monoclinic ScGd3Cr4O12 (Pm) by ML-r2SCAN+U → m_e* 3 mₑ
orthorhombic Bi2WO6 (Pca2_1) by ML-DFT (r2SCAN) → m_e* 1.5 mₑ
monoclinic MgGe2O4 (Cc) by ML-r2SCAN+U → m_e* 1.2 mₑ
monoclinic Cs3KSb2O5 (Cm) by ML-DFT (r2SCAN) → m_e* 1.5 mₑ
monoclinic Zn4In3Ga3As6Te4 (Pc) by ML-r2SCAN+rVV10 → m_e* 0.08 mₑ
Na2PuCu4Re6Te3S11 (Pc) by ML-DFT (r2SCAN) → m_e* 11 mₑ
BaH2SiP4O14 (P-1) by ML-DFT (r2SCAN) → m_e* 0.5 mₑ
tetragonal Rb2V4O9 (P4_2/m) by ML-r2SCAN+U → m_e* 30 mₑ
Tl3(SO4)F (I4/mcm) by ML-DFT (r2SCAN) → m_e* 0.6 mₑ
triclinic C4H6N4O3S2 (P-1) by ML-r2SCAN+rVV10 → m_e* 5 mₑ
tetragonal Na2Li2Mn8GaFe3O16 (P-4m2) by ML-r2SCAN+U+rVV10 → m_e* 0.5 mₑ
monoclinic CsCuThTe3 (C2) by ML-r2SCAN+rVV10 → m_e* 0.8 mₑ
rhombohedral Mg2YVO6 (R3) by ML-DFT (r2SCAN) → m_e* 7 mₑ
Sn2GeO6 (Pnnm) by ML-r2SCAN+rVV10 → m_e* 0.24 mₑ
monoclinic Ba2SiSb6 (P2_1/m) by ML-r2SCAN+rVV10 → m_e* 0.4 mₑ
CaRu(BO3)2 (R-3) by ML-DFT (r2SCAN) → m_e* 8 mₑ
monoclinic K2LaScO4 (P2/m) by ML-DFT (r2SCAN) → m_e* 0.9 mₑ
Cs3Co(NO2)6 (Fm-3) by ML-r2SCAN+U → m_e* 9 mₑ
trigonal Zr(HPO3)2 (P-3) by ML-r2SCAN+rVV10 → m_e* 1.6 mₑ
trigonal SrMg5Sb4 (P-3m1) by ML-r2SCAN+rVV10 → m_e* 0.4 mₑ
rhombohedral CdIn2TiO6 (R3) by ML-DFT (r2SCAN) → m_e* 0.4 mₑ
trigonal KCaNpBr6 (P-31c) by ML-r2SCAN+rVV10 → m_e* 35 mₑ
trigonal Gd4Ti3O12 (P3_1) by ML-DFT (r2SCAN) → m_e* 6 mₑ
cubic ErTl7GeSe7 (Pa-3) by ML-r2SCAN, without spin-orbit coupling, over all directions → m_e* 0.5 mₑ